Machine-learning estimates, not calculations

{"compound": "m-zirconia", "system": "Mo_Zr-C_O pair", "method": "ML-predicted HSE06", "binding energy of the complex for (C_O-Mo_Zr)^•••• formed from C_O^••• + Mo_Zr^• (positive = bound) [eV]": 0.36}
{"compound": "polar orthorhombic hafnium oxide", "space_group": "Pca21", "system": "Y_Hf-W_Hf pair", "method": "surrogate HSE06", "remark": "shallow levels aren't counted", "charge-state transition level (0/-) under the CBM [eV]": 2.4}
{"compound": "bulk 2H-tungsten diselenide", "system": "boron hopping between interstitial positions, 1+ charge state", "method": "ML-predicted HSE06", "migration barrier [eV]": 1.16}
{"compound": "ordered Hf0.5Zr0.5O2", "space_group": "Pc", "system": "N_O-Be_Hf pair, alloy with ordered site occupancy", "method": "ML-predicted HSE06", "remark": "shallow levels aren't counted", "charge-state transition level (3+/2+) referenced to the VBM [eV]": 2}
{"compound": "beta-gallium oxide", "system": "Si_Ga-Cd_Ga pair", "method": "ML-HSE06", "binding energy of the complex for EF at midgap (positive = bound) [eV]": 0.57}
{"compound": "β-silicon nitride", "system": "antimony hopping between interstitial positions, 1+ charge state", "method": "ML-r2SCAN", "migration barrier [eV]": 0.1}
{"compound": "4H-silicon carbide", "system": "Pt_Si-Ge_Si pair", "method": "ML-predicted HSE06", "remark": "shallow levels aren't counted", "acceptor ionization energy (0/-) [eV]": 1.46}
{"compound": "wurtzite aluminum nitride", "system": "N_i-Na_Al pair", "method": "ML-predicted HSE06", "binding energy of the complex for (Na_Al-N_i)^× formed from Na_Al′ + N_i^• (positive = bound) [eV]": 2.19}
{"compound": "rutile tin dioxide", "system": "Nb_Sn-Mn_Sn pair", "method": "estimated HSE06", "remark": "shallow levels aren't counted", "charge-state transition level (2+/+) referenced to the VBM [eV]": 0.65}
{"compound": "hexagonal lanthanum oxide", "system": "H_i-Ti_La pair", "method": "ML-HSE06", "binding energy of the complex for EF at the CBM (positive = bound) [eV]": 0.1}
{"compound": "corundum (alumina)", "system": "Be_Al-Be_Al pair", "method": "ML-estimated HSE06", "binding energy of the complex for (Be_Al-Be_Al)′′ formed from Be_Al′ + Be_Al′ (positive = bound) [eV]": -0.5}
{"compound": "bixbyite indium oxide", "system": "V_O-Sc_In pair", "method": "ML-predicted HSE06", "binding energy of the complex for EF at midgap (positive = bound) [eV]": 0.07}